ML estimates for real and hypothetical materials (not simulated directly):

Within ML-r²SCAN+rVV10, the nickel disilicide (110) (fluorite structure)–palladium(001) interface (remark: this method failed a lab check) is found to have a work of interfacial separation per unit area of 4.3 J/m2. Within ML-r²SCAN+rVV10, the palladium silicide (10−11) (Fe2P structure)–vanadium(110) interface (remark: this method failed a lab check) is found to have a work of interfacial separation per unit area of 3.8 J/m2. Ni(111) on MgSiN2(100) (β-NaFeO2 structure) was studied in ML-r²SCAN+rVV10 (remark: this method failed a lab check), where its work of interfacial separation per unit area equals 2.4 J/m2. the titanium nitride (110) (rock salt structure)–bismuth(0001) interface was studied in ML-r²SCAN+rVV10 (remark: this method failed a lab check), where its work of interfacial separation per unit area equals 1.2 J/m2. Within ML-r²SCAN+rVV10, the molybdenum diboride (10−14) (rhombohedral molybdenum diboride structure)–Cu3Au(111) interface (remark: this method failed a lab check) is found to have a work of interfacial separation per unit area of 3.0 J/m2. Within ML-r²SCAN+rVV10, the lithium tantalate (10−10) (lithium niobate structure)–scandium(0001) interface (remark: this method failed a lab check) is found to have a work of interfacial separation per unit area of 2.5 J/m2. V(110) on NbB(010) (CrB structure) was studied in ML-r²SCAN+rVV10 (remark: this method failed a lab check), where its work of interfacial separation per unit area equals 4.9 J/m2. Within ML-r²SCAN+rVV10, the carbon(110) (diamond structure)–cobalt aluminide (110) interface (remark: this method failed a lab check) is found to have a work of interfacial separation per unit area of 4.4 J/m2. the strontium fluoride (111) (fluorite structure)–scandium(0001) interface was studied in ML-r²SCAN+rVV10 (remark: this method failed a lab check), where its work of interfacial separation per unit area equals 0.8 J/m2. Within ML-r²SCAN+rVV10, the hafnium oxide (101) (tetragonal zirconia structure)–scandium trialuminide (111) interface (remark: this method failed a lab check) is found to have a work of interfacial separation per unit area of 1.2 J/m2. Within ML-r²SCAN+rVV10, Cr(110) on CoSi(001) (FeSi structure) (remark: this method failed a lab check) is found to have a work of interfacial separation per unit area of 4.1 J/m2. Within ML-r²SCAN+rVV10, the thorium dioxide (111) (fluorite structure)–ruthenium aluminide (110) interface (remark: this method failed a lab check) is found to have a work of interfacial separation per unit area of 1.3 J/m2. Os(0001) on V-ended V3Si(001) (A15 structure) was studied in ML-r²SCAN+rVV10 (remark: this method failed a lab check), where its work of interfacial separation per unit area equals 5.2 J/m2. Pt(111) on ThO2(111) (fluorite structure) was studied in ML-r²SCAN+rVV10 (remark: this method failed a lab check), where its work of interfacial separation per unit area equals 1.3 J/m2. Within ML-r²SCAN+rVV10, the tungsten dioxide (111) (tugarinovite structure)–rhenium(0001) interface (remark: this method failed a lab check) is found to have a work of interfacial separation per unit area of 2.4 J/m2. Al(111) on BaO-ended BaSnO3(001) (cubic perovskite structure) was studied in ML-r²SCAN+rVV10 (remark: this method failed a lab check), where its work of interfacial separation per unit area equals 0.8 J/m2. Within ML-r²SCAN+rVV10, the silicon carbide (11−20) (4H structure)–calcium(001) interface (remark: this method failed a lab check) is found to have a work of interfacial separation per unit area of 2.1 J/m2. the barium tungstate (001) (scheelite structure)–palladium(001) interface was studied in ML-r²SCAN+rVV10 (remark: this method failed a lab check), where its work of interfacial separation per unit area equals 0.8 J/m2. Within ML-r²SCAN+rVV10, Al3Sc(111) on TiO2(101) (rutile structure) (remark: this method failed a lab check) is found to have a work of interfacial separation per unit area of 1.6 J/m2. the silicon carbide (11−20) (4H structure)–molybdenum(110) interface was studied in ML-r²SCAN+rVV10 (remark: this method failed a lab check), where its work of interfacial separation per unit area equals 3.9 J/m2. Within ML-r²SCAN+rVV10, the dimolybdenum nitride (001) (anti-anatase structure)–Pt3Sn(111) interface (remark: this method failed a lab check) is found to have a work of interfacial separation per unit area of 3.3 J/m2. the gallium nitride (11−20) (wurtzite structure)–iridium(111) interface was studied in ML-r²SCAN+rVV10 (remark: this method failed a lab check), where its work of interfacial separation per unit area equals 2.3 J/m2. Within ML-r²SCAN+rVV10, the yttrium fluoride (001) (β-YF3 structure)–ruthenium(0001) interface (remark: this method failed a lab check) is found to have a work of interfacial separation per unit area of 0.8 J/m2. the gallium nitride (11−20) (wurtzite structure)–ruthenium(0001) interface was studied in ML-r²SCAN+rVV10 (remark: this method failed a lab check), where its work of interfacial separation per unit area equals 2.5 J/m2.